Ba3RuN3 (Cmcm, #63) by ML-r²SCAN → log moment slope with log volume 0.63
BaLuCuSe3 (Cmcm) by ML-HSE → birefringence 0.149
BaMg2Sn3Ru6 (P2_1/m, #11) by ML-r²SCAN → reflectance (633 nm) 52.1 %
Y3Sc3Zn5Si (P31m, #157) by ML-r²SCAN → resistivity times mean free path along worst axis 47.3 ×10⁻¹⁶ Ω m²